Surrogate-model predictions

According to ML-predicted HSE06, Ca on Hf's site next to W on Hf's site in HfO2 (space group Pca21) has an E<sub>b</sub> (isolated defects minus complex) for (Ca<sub>Hf</sub>-W<sub>Hf</sub>)′ from Ca<sub>Hf</sub>′′ + W<sub>Hf</sub><sup>•</sup> of 0.57 eV.

According to surrogate HSE06, vanadium (V, which isn't a vacancy) on C's site next to a vacancy of Si in 4H-SiC (space group P63mc) (remark: shallow levels aren't counted) has a (+/0) donor level below the conduction band of 2.29 eV.

At the estimated HSE06 level, a Sc–Ti defect pair (Sc<sub>Si</sub>–Ti<sub>Si</sub>) in Si (remark: shallow levels aren't counted) shows a (+/0) donor level above the valence band of 0.25 eV.

At the ML-HSE06 level, an In–N defect pair (In<sub>Zr</sub>–N<sub>i</sub>) in monoclinic ZrO<sub>2</sub> (space group P2<sub>1</sub>/c) (remark: shallow levels aren't counted) shows a (2+/+) double donor level above the valence band of 1.33 eV.

According to ML-estimated HSE06, a P–Sr defect pair (P<sub>Hf</sub>–Sr<sub>Hf</sub>) in ordered Hf<sub>0.5</sub>Zr<sub>0.5</sub>O<sub>2</sub> (space group Pc) (ordered mixed crystal) (remark: shallow levels aren't counted) has a (+/−) transition level above the valence band of 1.31 eV.

According to ML-estimated HSE06, a Ta–Ta defect pair (Ta<sub>Al</sub>–Ta<sub>Al</sub>) in α-Al<sub>2</sub>O<sub>3</sub> (space group R-3c) (remark: shallow levels aren't counted) has a (2−/3−) triple acceptor level above the valence band of 7.82 eV.

According to ML-predicted HSE06, an As–P defect pair (As<sub>N</sub>–P<sub>Al</sub>) in AlN has an E<sub>b</sub> (isolated defects minus complex) for neutral defects of 1.3 eV.

According to ML-estimated HSE06, Y on In's site next to Zr on Zn's site in InGaZnO4 (space group P2/m) (an ordered alloy) has an E<sub>b</sub> (isolated defects minus complex) for (Y<sub>In</sub>-Zr<sub>Zn</sub>)<sup>••</sup> from Y<sub>In</sub><sup>×</sup> + Zr<sub>Zn</sub><sup>••</sup> of 0.12 eV.